Machine-learning estimates, not calculations

crystal	space group	system	theory	remark	result
cuprite (Cu2O)	-	Te at an O site beside a P atom occupying a Cu site	ML-HSE06	shallow levels aren't counted	ε(+2/+1) referenced to the valence band edge 0.56 eV
α-quartz SiO2	-	Ca on Si's site next to Mg on Si's site	ML-estimated HSE06	shallow levels aren't counted	ε(-1/-2) above the valence band maximum 3.86 eV
silicon	-	nearest-neighbor pair of an extra, interstitial H atom and an extra, interstitial Co atom	ML-HSE06	shallow levels aren't counted	E(+2/0) − E_VBM 0.06 eV
rhombohedral perovskite LaAlO3	-	Ge on Al's site next to interstitial Cr	ML-HSE06	shallow levels aren't counted	E(+3/+2) − E_VBM 2.52 eV
rutile GeO2	-	nearest-neighbour pair of a single Li interstitial and one W atom in place of a host Ge atom	ML-predicted HSE06	shallow levels aren't counted	ε(+2/+1) referenced to the valence band edge 2.81 eV
4H-SiC	-	Cl_C-S_C complex	ML-HSE06	shallow levels aren't counted	transition level above valence band (+3/+1) 1.87 eV
wurtzite GaN	-	one Nb atom in place of a host Ga atom directly beside a single Ga interstitial	estimated HSE06	shallow levels aren't counted	thermodynamic +2/+1 level above the valence band 1.99 eV
2H-MoS2	-	Be on Mo's site next to W on Mo's site	ML-HSE06	shallow levels aren't counted	energy of the -1/-2 transition above the valence band top 0.59 eV
germanium	-	substitutional Zn on the Ge site and the Zn-on-Ge substitution side by side	ML-HSE06	shallow levels aren't counted	ε(-3/-4) − E_V 0.7 eV
rock-salt MgO	-	Be on Mg's site next to Zn on Mg's site	estimated HSE06	shallow levels aren't counted	thermodynamic +2/+1 level above the valence band 0.12 eV
zinc-blende BAs	-	Zr_B substitution next to a missing As atom	ML-estimated HSE06	shallow levels aren't counted	ε(+2/+1) referenced to the valence band edge 0.04 eV
bixbyite In2O3	-	Ba_In-N_i complex	ML-estimated HSE06	shallow levels aren't counted	energy of the 0/-1 transition above the valence band top 2.48 eV
Si2N2O	Cmc21	Te substituting for N next to a missing N atom	ML-HSE06	shallow levels aren't counted	-1/-2 charge-state transition energy above the VBM 5.62 eV
A-type La2O3	-	Li on the La sublattice with an extra Mn atom between lattice sites as its nearest neighbour	ML-estimated HSE06	shallow levels aren't counted	(+3/+2) level measured from the valence band maximum 1.19 eV
zinc-blende InP	-	Si on P's site next to interstitial F	surrogate HSE06	shallow levels aren't counted	0/-2 level, VBM-referenced 0.92 eV
o-HfO2	Pca21	extra Be atom between lattice sites immediately neighbouring an extra Mn atom between lattice sites	estimated HSE06	shallow levels aren't counted	transition level above valence band (+7/+6) 0.69 eV
β-Ga2O3	C2/m	Cl on O's site next to La on Ga's site	ML-estimated HSE06	shallow levels aren't counted	energy of the +2/+1 transition above the valence band top 0.34 eV
HfZrO4	Pc	Ca on Zr's site next to interstitial H, an ordered alloy	ML-HSE06	shallow levels aren't counted	-1/-3 charge-state transition energy above the VBM 4.23 eV
monoclinic ZrO2	P21/c	Hf on the Zr site beside Cl in place of one O atom	surrogate HSE06	shallow levels aren't counted	transition level above valence band (+3/+1) 0.53 eV
α-Al2O3	R-3c	Na_Al-Y_Al complex	ML-HSE06	shallow levels aren't counted	thermodynamic charge transition level (+1/0) from the valence band 0.67 eV
C	Fd-3m	complex of chlorine substituting for carbon and substitutional nitrogen on the carbon sublattice	ML-estimated HSE06	shallow levels aren't counted	transition level above valence band (-1/-2) 5.07 eV
zinc-blende CdTe	-	Cl at a site normally held by Te directly beside one Sc atom in place of a host Cd atom	surrogate HSE06	shallow levels aren't counted	transition level above valence band (+2/0) 1.34 eV
2H-WSe2	-	Cl_Se-Lu_W pair	ML-HSE06	shallow levels aren't counted	ε(0/-1) above the valence band maximum 0.37 eV
wurtzite AlN	-	nearest-neighbor pair of phosphorus on the aluminum site and arsenic at an aluminum site	ML-HSE06	shallow levels aren't counted	position of the -2/-4 level above the VBM 5.56 eV
SiGe, ordered as zinc blende (the real alloy is random)	-	complex of a vacant Ge site and N on the Ge sublattice at nearest-neighbour separation	ML-predicted HSE06	shallow levels aren't counted	transition level above valence band (-1/-2) 0.89 eV
cubic Y2O3	-	Li-on-Y substitution immediately neighbouring N occupying one O site	ML-HSE06	shallow levels aren't counted	transition level above valence band (-2/-3) 3.54 eV
wurtzite BeO	P63mc	1NN complex of Co at an interstitial site with an interstitial Na atom	ML-HSE06	shallow levels aren't counted	transition level above valence band (+3/+2) 3.08 eV
β-Si3N4	-	nearest-neighbour configuration of the Hf-on-Si substitution and Se at a site normally held by N	surrogate HSE06	shallow levels aren't counted	0/-1 ionization level above the VBM 4.29 eV
anatase TiO2	-	As on O's site next to F on O's site	surrogate HSE06	shallow levels aren't counted	transition level above valence band (+2/0) 2.37 eV
zinc-blende GaAs	-	Cl atom at an interstitial site paired with a N atom at an interstitial site	ML-estimated HSE06	shallow levels aren't counted	ε(+2/+1) − E_V 0.07 eV
zinc-blende GaP	F-43m	Mn on Ga's site next to Si on Ga's site	ML-estimated HSE06	shallow levels aren't counted	+1/0 charge-state transition energy above the VBM 0.27 eV
bulk hexagonal BN	-	interstitial Ni directly beside the Mn_i defect	estimated HSE06	shallow levels aren't counted	0/-1 level relative to the VBM 4.56 eV